Surrogate-model predictions

Pm-3m SrZrO3(100) on I4/mmm Ba3In2O6(001) by estimated r²SCAN+rVV10 → work of interfacial separation 2.55 J m⁻²
rhombohedral HgIn(101̄4) deposited on TaN(101̄1) (P6̄m2) by estimated r²SCAN+rVV10 → work of interfacial separation 2.72 J m⁻²
Pmmn Cu3Al(001) on I41/a SrAu2O4(110) by estimated r²SCAN+rVV10 (remark: this method failed a lab check: work of separation) → work of interfacial separation 3.55 J m⁻²
rhombohedral Ca₂PI(101̄4) deposited on orthorhombic ThS₂(100) by estimated r²SCAN+rVV10 → work of interfacial separation 0.55 J m⁻²
P21/m TaS3(10-2) on P63/mmc Al5C3N(0001) by estimated r²SCAN+rVV10 (remark: this method failed a lab check: work of separation) → work of interfacial separation 0.37 J m⁻²
cubic SrMg(111) deposited on cubic CoSi(111) by estimated r²SCAN+rVV10 → work of interfacial separation 2.97 J m⁻²
CsCl-type ThTe(110) deposited on tetragonal Cu₂ZnGeS₄(110) by estimated r²SCAN+rVV10 (remark: this method failed a lab check: work of separation) → work of interfacial separation 1.26 J m⁻²
Pm-3m CoAl(110) on I41md TaP(101) by estimated r²SCAN+rVV10 → work of interfacial separation 3.43 J m⁻²
perovskite Ti₃AlN(100) deposited on rhombohedral B₁₃C₂(011̄5) by estimated r²SCAN+rVV10 → work of interfacial separation 3.81 J m⁻²
hexagonal Cd(101̄0) deposited on zircon-type CaCrO₄(101) by estimated r²SCAN+rVV10 (remark: this method failed a lab check: work of separation) → work of interfacial separation 0.61 J m⁻²
fcc Au(111) deposited on orthorhombic Ag₃Sn(100) by estimated r²SCAN+rVV10 → work of interfacial separation 2.32 J m⁻²
trigonal CuScS₂(112̄0) deposited on orthorhombic Zn₂SnO₄(001) [spinel (100)] by estimated r²SCAN+rVV10 → work of interfacial separation 1.49 J m⁻²
cubic MgTe₂(100) deposited on trigonal CdAs₂O₆(101̄2) by estimated r²SCAN+rVV10 → work of interfacial separation 1.01 J m⁻²
anti-bixbyite Mg₃P₂(110) deposited on orthorhombic Ag₂SO₄(011) by estimated r²SCAN+rVV10 → work of interfacial separation 1.9 J m⁻²
I4/mcm Ni2B(110) on Pm-3m CsPbF3(100) by estimated r²SCAN+rVV10 (remark: this method failed a lab check: work of separation) → work of interfacial separation 1.08 J m⁻²
Ce(001)/Li₃PO₄(110) interface by estimated r²SCAN+rVV10 (remark: this method failed a lab check: a work of adhesion's change between two substrates) → work of separation (WoS) 0.71 J m⁻²
B2 VTc(110) deposited on orthorhombic BaAg₂(121) by estimated r²SCAN+rVV10 → work of interfacial separation 2.15 J m⁻²
F-43m AlSb(111)B on P-3c1 Mg4Ta2O9(0001) by estimated r²SCAN+rVV10 → work of interfacial separation 1.45 J m⁻²
half-Heusler VFeSb(100) deposited on cubic NaBr(100) by estimated r²SCAN+rVV10 → work of interfacial separation 0.77 J m⁻²
hexagonal Sc₅Ge₃(101̄0) deposited on cubic Ba₂MgWO₆(110) by estimated r²SCAN+rVV10 (remark: this method failed a lab check: work of separation) → work of interfacial separation 2.13 J m⁻²
NaCl-type ErAs(100) deposited on tetragonal Hf₂Si(211) by estimated r²SCAN+rVV10 → work of interfacial separation 1.99 J m⁻²
I4/mcm AgAuF4(100) on Pa-3 RuS2(100) by estimated r²SCAN+rVV10 → work of interfacial separation 0.99 J m⁻²
NaCl-type ThGe(100) deposited on marcasite-type NiSb₂(101) by estimated r²SCAN+rVV10 → work of interfacial separation 1.43 J m⁻²
Cr(110)/Ti₂N(101) interface by estimated r²SCAN+rVV10 (remark: this method has passed no lab check, and failed one on pairs that react) → work of separation (WoS) 3.13 J m⁻²